Surrogate-model predictions for possibly hypothetical materials (not calculations).

Crystal	Symmetry	Method	Mean phonon frequency [cm-1]
SrZn4S5	P213	ML-r2SCAN+rVV10	196
manganese monosilicide	P213	ML-r2SCAN meta-GGA	275
Cu3Ta2O8	P21/c	ML-r2SCAN meta-GGA	355
Sr2ZnAs2	Cmc21	ML-r2SCAN meta-GGA	128
AgFeV2O7	P-1	ML-r2SCAN meta-GGA	368
RbNaLiBO3	Pnma	ML-r2SCAN meta-GGA	425
Mg30AlTiO32	P4/mmm	ML-r2SCAN+U	404
Ba11Mn3Pt6O39	Pnma	ML-r2SCAN meta-GGA	321